# ML estimates for real and hypothetical materials (not first-principles results)

Calculations on LiMg$_2$BeZnMoN$_5$ (space group P1) with ML-r2SCAN yield a largest energy harvesting figure of merit e$_{31}$,f²/ε of 6.1 GPa.
With ML-r2SCAN, we obtain for InGeTaO$_6$ (space group P4$_2$nm) a largest energy harvesting figure of merit e$_{31}$,f²/ε of 2.4 GPa.